- calcium rubidium bromide Ca3Rb2Br8 (C2/m, monoclinic): ML-r2SCAN+rVV10 hole density of states mass 7.4 m_e
- barium lead lanthanum oxide BaPbLa2O6 (Cmcm, orthorhombic): ML-r2SCAN meta-GGA hole density of states mass 5.4 m_e
- BaZnS2O8 (P-3, trigonal): ML-r2SCAN meta-GGA hole density of states mass 7.8 m_e
- thallium magnesium molybdenum fluoride TlMgMoF7 (Cmcm, orthorhombic): ML-r2SCAN+U hole density of states mass 11.4 m_e